Surrogate-model predictions

Im-3m Ta(110) on Fd-3m MgCu2(110); ML-estimated r²SCAN+rVV10; W_sep 3.52 J m-2